Estimates from a network trained on simulations for real and hypothetical materials.

Within ML-DFT-r2SCAN, orthorhombic Ca3Zn3Co3AgPd2 (Pmm2, #25) is found to have an estimated band gap of 0.00 eV.
Within ML-DFT-r2SCAN, orthorhombic Sr2Rh3Sn4 (Fmmm, #69) is found to have an estimated band gap of 0.00 eV.